# Neural-network predictions for materials that may not exist

Formula  Method  Remark  W_sep [J m⁻²]
Ta3N5(110)/MnGa(001) interface  ML-r²SCAN+rVV10  this method failed a lab check  2.45
Nb3Ge(111)/CaS(100) interface  ML-r²SCAN+rVV10  this method failed a lab check  1.37
P63/mmc YSF(0001) on C2/m CuNbO3(110)  ML-r²SCAN+rVV10  this method failed a lab check  1.12
ZrCoBi(110)/MgPd(110) interface  ML-r²SCAN+rVV10  this method failed a lab check  2.60
KH(100)/ZrSi2(010) interface  ML-r²SCAN+rVV10  this method failed a lab check  1.29
P63mc ZnO(0001)A on R3m InGaZnO4(11-20)  ML-r²SCAN+rVV10  this method failed a lab check  1.85
PtSn(10-10)/SnO2(110) interface, lattice match 4  ML-r²SCAN+rVV10  this method failed a lab check  1.29
P63/mmc CuScO2(11-20) on F-43m GaAs(110)  ML-r²SCAN+rVV10  this method failed a lab check  0.84
Ba2OTe(001)/monoclinic ZrO2(110) interface  ML-r²SCAN+rVV10  this method failed a lab check  0.70
Co2MnGe(110)/monoclinic HfZrO4(102) [ferroelectric hafnia (210)] interface  ML-r²SCAN+rVV10  this method failed a lab check  1.44
CuAu3(111)/CaF2(111) interface  ML-r²SCAN+rVV10  this method failed a lab check  0.45
P63/mmc Ti3SiC2(0001) on P-6m2 WC(10-10)  ML-r²SCAN+rVV10  this method failed a lab check  5.94
AuSn4(010)/Mo(100) interface  ML-r²SCAN+rVV10  this method failed a lab check  3.17
BeSe(110)/Sr2NBr(10-14) interface  ML-r²SCAN+rVV10  this method failed a lab check  0.63
TiSi2(001) [Fddd]/AlTi4N3(0001) interface  ML-r²SCAN+rVV10  this method failed a lab check  4.65
Ni5Ge3(100)/B6As(01-12) interface  ML-r²SCAN+rVV10  this method failed a lab check  3.13